Approximate values: calculated results with some random noise added.

The value we adopt for the approximate DFT-r2SCAN unrelaxed interfacial separation energy per unit area of the RhTi/amorphous SiO2 interface (remark: a learned potential made the glass) is about 2.19 J m⁻².
Within approximate r2SCAN+rVV10, the unrelaxed separation energy per unit area for monolayer InSe on Au(110) comes to 0.2 J m⁻².
Next is crystalline WAlN2 on amorphous ZrO2 with 7 O/nm² between them (remark: a learned potential made the glass), where approximate DFT-r2SCAN puts the unrelaxed interfacial separation energy per unit area at about 4.3 J m⁻².
For the crystalline HfWC2/amorphous ZrO2 interface, interfacial oxygen 4.5 nm⁻² (remark: a learned potential made the glass), the unrelaxed interfacial separation energy per unit area expected from approximate DFT-r2SCAN is about 3.80 J m⁻².
The approximate DFT-r2SCAN result for the unrelaxed interfacial separation energy per unit area of crystalline Ir3Zn on amorphous HfO2 with 2 O/nm² between them (remark: a learned potential made the glass) is 1.68 J m⁻².
In this work, the unrelaxed interfacial separation energy per unit area for the crystalline MoPd/amorphous HfO2 interface, interfacial oxygen 7 nm⁻² (remark: a learned potential made the glass) at the approximate DFT-r2SCAN level is about 2.3 J m⁻².
